Machine-learning estimates, not calculations

{"compound": "PrB6(111) (Pm-3m)/RbTmO2(0001) (R-3m) interface", "method": "ML-r2SCAN+rVV10", "remark": "this method failed a lab check: work of separation", "work per unit area to separate the interface into two free surfaces [J/m2]": 0.4}
{"compound": "PbS(110) (Fm-3m)/CuAlSe2(101) (I-42d) interface", "method": "ML-r2SCAN+rVV10", "work per unit area to separate the interface into two free surfaces [J/m2]": 0.7}
{"compound": "RbLaS2(10-14) (R-3m)/SrIn2P2(10-10) (P63/mmc) interface", "method": "ML-r2SCAN+rVV10", "work per unit area to separate the interface into two free surfaces [J/m2]": 0.6}
{"compound": "Zr(10-10) (P63/mmc)/HfB2(10-11) (P6/mmm) interface", "method": "ML-r2SCAN+rVV10", "work per unit area to separate the interface into two free surfaces [J/m2]": 4}